# Predictions of a model fitted to DFT for known or invented materials

ML-DFT-r2SCAN run on ordered Ge0.75Si0.25S2 (P3_221, No. 154), neutral V(Si), Si-rich finished: defect formation energy = 3.7 eV
ML-r²SCAN with HSE06 band edges run on Y5Sn3/gallium nitride (10-10) contact (remark: this method failed a lab check) finished: electron barrier = 0.9 eV
an ML model of a learned potential run on amorphous Si78Al20Ti2 oxide finished: density = 2.2 g/cm³
ML-HSE06+SOC run on Ge0.5Si0.5/Ge0.90625Si0.09375 heterostructure, (110) orientation, at the in-plane lattice constant of Zn0.6875Cd0.3125Se (remark: this method failed a lab check) finished: electron barrier from the first layer into the second = 0.0 eV
ML-r²SCAN+rVV10 run on AuIn2(111) contact to single-layer WSSe (S side down) finished: unrelaxed work of separation = 0.4 J/m²
ML-DFT-r2SCAN run on Zr3Al2ZnCu2Sn (R3m, No. 160) finished: energy of formation = -0.5 eV/atom
ML-r²SCAN+rVV10 run on arsenic triselenide (010) (P2_1/c) covered by zinc oxide (11-20) (P6_3mc) (remark: this method failed a lab check) finished: work of separation = 0.5 J/m²
ML-r²SCAN+rVV10 run on (NH4)4HgBr6 (P4/mnc, No. 128) finished: mean electron mass = 0.5 m_e
ML-r²SCAN+U run on MnSi(BO3)2 (R-3, No. 148), (01-18) slab, from the bulk band edges finished: ionization energy = 7.1 eV
ML-r²SCAN with hybrid band edges run on a-Ti0.6Hf0.4O2 on a 3C-SiC substrate (remark: a learned potential made the glass; this method failed a lab check) finished: electron barrier = 1.1 eV
ML-DFT-r2SCAN run on CaSiAs2S6 (Cm, No. 8) finished: bulk modulus = 16 GPa
ML-DFT-HSE06 run on CsVF3 (Pm-3m) finished: predicted band gap = 4.5 eV
ML-DFT-r2SCAN run on LaTi2CuGe4Ru2 (Pm, No. 6) finished: phonon-limited resistivity at 300 K = 80 μΩ cm
ML-DFT-r2SCAN run on Ba6Na8LiSi4N15 (I-42m, No. 121) finished: mean electron mass = 2.2 m_e
ML-r²SCAN with HSE06 band edges run on trinickel boride/6H-SiC(000-1) contact (remark: this method failed a lab check) finished: electron barrier = 1.1 eV
ML-DFT-r2SCAN run on Cu3GeTe2S2 (P312) finished: bulk modulus = 66 GPa
ML-DFT-r2SCAN run on glassy tantalum strontium oxide (Sr/(Ta+Sr) = 0.46) (remark: a learned potential made the glass) finished: static dielectric constant = 14
an ML model of the study of adsorption in HSE06+D4 (starting from r²SCAN+rVV10's structures) run on Li2BeSnSe4 (C2/c), (010) surface finished: adsorption energy of CO by HSE06+D4 = -0.5 eV
ML-r²SCAN+rVV10 run on amorphous Mo56Al44 oxynitride with 40% N (remark: a learned potential made the glass) finished: formation energy = -2.0 eV/atom
ML-r²SCAN with HSE06 band edges run on Li7AsPtO7 (P2, No. 3), Pt(i) (remark: further charges may be stable) finished: transition level above valence band (0/-1) = 2.3 eV
ML-r²SCAN+rVV10 run on Y5GeTe4 (I4/m, No. 87) finished: shear modulus = 36 GPa
ML-DFT-r2SCAN run on KZnPdF6 (C2/c, No. 15) (remark: without LO-TO splitting) finished: top optical phonon = 527 cm-1
ML-r²SCAN with HSE06 band edges run on RhTaMoO7 (P-1, No. 2), V(Ta) (remark: further charges may be stable) finished: transition level above valence band (0/-1) = 0.9 eV
ML-DFT-HSE06 run on Ag10Ge3S11 (P-1, No. 2) finished: predicted band gap = 1.7 eV
ML-r²SCAN+rVV10 run on ordered Rb2Sn0.5Si0.5Se3 (P1, No. 1), Rb_Sn + Sn_Rb antisite pair, charge: 0 finished: energy to exchange two nearby atoms = 2.4 eV
ML-r²SCAN with HSE06's shift run on glassy LaTiON (36.6 at.% La, 3.6 at.% Ti, 55 at.% O and 4.8 at.% N) (remark: a learned potential made the glass; this method failed a lab check) finished: predicted Tauc gap = 3.6 eV
ML-r²SCAN on a learned potential's paths run on Ba2AlGe2 (P42/mmc), Ba migration by the vacancy mechanism, path: the easiest finished: migration barrier = 0.7 eV
ML-r²SCAN with HSE06 band edges run on NbPtSi on BP(001) (remark: this method failed a lab check) finished: electron barrier = 1.3 eV
ML-r²SCAN+rVV10 run on C12H12I2CuN2 (C2/c, No. 15) finished: hole mass = 11 m_e
ML-DFT-HSE06 run on C2H4CuN8O2 (P-1, No. 2), (001) slab, from the bulk band edges finished: ionization energy = 7.9 eV
ML-r²SCAN+rVV10 run on Cs2KPaSe3O (P2_1/m, No. 11) finished: mean electron mass = 16 m_e
ML-r²SCAN with HSE06 band edges run on BaAl2S4 (Fd-3m, No. 227), Ba(Al) (remark: further charges may be stable) finished: transition level above valence band (0/-1) = 1.0 eV